1. Hf₆MgIn₂ [P6̄2m, no. 189]: ML-r²SCAN plasma frequency 3.23 eV
2. AuAsTe [Ima2, no. 46], paired Au-on-Te and Te-on-Au antisites, charge: 0: ML-r²SCAN E_f (close antisite pair) 0.92 eV